Surrogate-model predictions

| compound | system | functional | equilibrium binding energy at the conduction band's bottom [eV] |
|---|---|---|---|
| monoclinic HfO2 | Li in place of one Hf atom paired with a vacancy on the O site | ML-predicted HSE06 | -0.2 |